{"compound": "amorphous Si33Ge17Ta9Te41", "method": "ML-r2SCAN+rVV10", "remark": "a learned potential made the glass", "Young's modulus [GPa]": 37.5}
{"compound": "a-ZrO2-La2O3-Y2O3-SiO2 (14.5 mol% La2O3, 13.8 mol% SiO2 and 11.3 mol% Y2O3, balance ZrO2)", "method": "ML-r2SCAN+rVV10", "remark": "a learned potential made the glass", "Young's modulus [GPa]": 110}